These calculated values have been blurred a little, so none is exact.

The E(3+/2+) - E_VBM obtained with approximate HSE06 hybrid DFT for the titanium-vacancy pair (Ti_{Mg}–V_{O}) in periclase (MgO) is 1.8 eV.
When a copper interstitial defect (Cu_{i}) in monoclinic HfO2 is treated with approximate r2SCAN meta-GGA, the E(2+/+) - E_VBM is about 1.78 eV.
For the carbon-copper pair (C_{O}–Cu_{i}) in α-Al2O3 (R-3c) (remark: C_O–Cu_i(+4) may not be converged; the host may rearrange around C_O–Cu_i(+3); a level of C_O–Cu_i may be missing), the approximate r2SCAN meta-GGA E(4+/3+) - E_VBM is 1.5 eV.
For C on Si's site next to interstitial H in beta-Si3N4 (P63/m), the E(+/-) - E_VBM at the approximate HSE06 hybrid DFT level of theory is about 3.0 eV.
Method: approximate r2SCAN meta-GGA; property: E(+/-) - E_VBM; structure: Sr on Hf's site next to interstitial H in HfZrO4 (Pc, an ordered alloy) (remark: the host may rearrange around Sr_Hf–H_i(+1)); value: 0.6 eV.
The approximate r2SCAN meta-GGA functional places the E(2+/0) - E_VBM for the arsenic-arsenic pair (As_{C}–As_{C}) in C (Fd-3m) (remark: As_C–As_C(0) has rearranged away from the named sites; the host may rearrange around As_C–As_C(0); As_C–As_C(0) may not be converged) at 1.94 eV.
For Si on Al's site next to Zr on Al's site in wurtzite AlN (P63mc) (remark: the host may rearrange around Si_Al–Zr_Al(-1)), the approximate HSE06 hybrid DFT E(0/-) - E_VBM is 4.88 eV.
The approximate HSE06 hybrid DFT data give the E(7+/5+) - E_VBM for the carbon-hafnium pair (C_{O}–Hf_{In}) in bixbyite In2O3 (Ia-3) (remark: C_O–Hf_In(+7) may not be converged; the host may rearrange around C_O–Hf_In(+5); C_O–Hf_In(+5) may not be converged) as 0.69 eV.
The value we adopt for the approximate PBE0 E(3+/2+) - E_VBM of F on O's site next to a vacancy of O in alpha-Al2O3 (R-3c) is about 3.76 eV.
The approximate PBE0 value of the E(2+/0) - E_VBM for the boron-magnesium pair (B_{Si}–Mg_{Si}) in α-quartz SiO2 (remark: the host may rearrange around B_Si–Mg_Si(+2)) is about 0.17 eV.
Within the approximate HSE06 hybrid DFT approximation, the E(+/0) - E_VBM for a rhenium substitutional on tungsten (Re_{W}) in 2H-WSe2 (remark: the donor level of Re_W is probably too deep) takes the value 1.2 eV.
The entry for S on N's site next to a vacancy of Ga in wurtzite GaN (P63mc) (remark: S_N–v_Ga can rearrange into a lower defect) records the approximate HSE06 hybrid DFT E(-/2-) - E_VBM as 1.7 eV.
For reference, the approximate HSE06 hybrid DFT E(-/3-) - E_VBM for the hafnium-oxygen pair (Hf_{La}–O_{i}) in A-La2O3 (remark: the host may rearrange around Hf_La–O_i(-3)) is about 5.70 eV.
System: Zr vacancy in HfZrO4 (Pc, an ordered alloy) (remark: v_Zr(0) can rearrange into a lower defect; the host may rearrange around v_Zr(0); the host may rearrange around v_Zr(-1); v_Zr can rearrange into a lower defect); functional: approximate PBE0; E(0/-) - E_VBM: about 1.3 eV.
